Surrogate-model predictions

the tetragonal TaNi2(001)/hexagonal Ti2GaC(0001) interface was studied in ML-r²SCAN+rVV10, where its interface separation energy equals 4.94 J m-2.

P6/mmm YGa2(10-11) on Fm-3m BaF2(111) was studied in ML-r²SCAN+rVV10 (remark: this method failed a lab check: work of separation), where its interface separation energy equals 0.77 J m-2.

Pm-3m SrMg(111) on Fm-3m Pt(100) was studied in ML-r²SCAN+rVV10, where its interface separation energy equals 4.14 J m-2.

the cubic ZrRu(111)/cubic Th(111) interface was studied in ML-r²SCAN+rVV10, where its interface separation energy equals 3.9 J m-2.

Within ML-r²SCAN+rVV10, the tetragonal TaO2(110)/hexagonal Ti3Al(10-10) interface is found to have an interface separation energy of 3.59 J m-2.

Within ML-r²SCAN+rVV10, the hexagonal NbN(10-11)/hexagonal Re(10-10) interface is found to have an interface separation energy of 4.61 J m-2.

the orthorhombic Pt2Ge3(100)/cubic Al(111) interface was studied in ML-r²SCAN+rVV10, where its interface separation energy equals 2.66 J m-2.

Within ML-r²SCAN+rVV10, the Ti5Si3(10−10)–Be(0001) interface (remark: this method has passed no lab check, and failed one on pairs that react) is found to have a work of interfacial separation per unit area of 3.15 J m-2.

the cubic Rh2P(111)/hexagonal LaGa2(0001) interface was studied in ML-r²SCAN+rVV10, where its interface separation energy equals 2.68 J m-2.

the cubic ZrB12(110)/cubic Pd16S7(110) interface was studied in ML-r²SCAN+rVV10, where its interface separation energy equals 3.24 J m-2.

the cubic NbIr3(110)/monoclinic Nb2Se(100) interface was studied in ML-r²SCAN+rVV10, where its interface separation energy equals 3.64 J m-2.

Within ML-r²SCAN+rVV10, the monoclinic Co2Al9(001)/orthorhombic FeB(110) interface is found to have an interface separation energy of 3.5 J m-2.

Within ML-r²SCAN+rVV10, the cubic SrPd2(100)/orthorhombic AlInN2(100) [wurtzite (11-20)] interface (remark: this method failed a lab check: work of separation) is found to have an interface separation energy of 2.16 J m-2.

the tetragonal Co2B(101)/cubic Mo3Ga(100) interface was studied in ML-r²SCAN+rVV10, where its interface separation energy equals 4.51 J m-2.

Within ML-r²SCAN+rVV10, P4/mmm PdHg(110) on P42/mnm RuO2(100) is found to have an interface separation energy of 1.33 J m-2.

the cubic Ta(110)/rhombohedral LiCoO2(10-14) interface was studied in ML-r²SCAN+rVV10 (remark: this method failed a lab check: work of separation), where its interface separation energy equals 4.06 J m-2.

the cubic LaSe(100)/tetragonal NbRu(101) interface was studied in ML-r²SCAN+rVV10, where its interface separation energy equals 1.97 J m-2.

Within ML-r²SCAN+rVV10, the orthorhombic PtSi(101)/cubic Co2FeSi(110) interface is found to have an interface separation energy of 3.69 J m-2.

Within ML-r²SCAN+rVV10, P63/mmc Ti2GaN(10-11) on P4/mmm MnGa(001) is found to have an interface separation energy of 3.29 J m-2.

the Al-terminated Ta2AlC(0001)–Cu(001) interface was studied in ML-r²SCAN+rVV10 (remark: this method has passed no lab check, and failed one on pairs that react), where its work of interfacial separation per unit area equals 3.57 J m-2.

the cubic RbBr(100)/tetragonal ZrO2(001) interface was studied in ML-r²SCAN+rVV10, where its interface separation energy equals 0.42 J m-2.

Within ML-r²SCAN+rVV10, the hexagonal Ta2AlC(0001)/cubic PrB6(111) interface is found to have an interface separation energy of 4.29 J m-2.

the LaPO4(001)–Cu(001) interface was studied in ML-r²SCAN+rVV10 (remark: this method failed a lab check: a work of adhesion's change between two substrates), where its work of interfacial separation per unit area equals 0.79 J m-2.

Within ML-r²SCAN+rVV10, the hexagonal Cd(0001)/cubic BN(111)B interface (remark: this method failed a lab check: work of separation) is found to have an interface separation energy of 1.03 J m-2.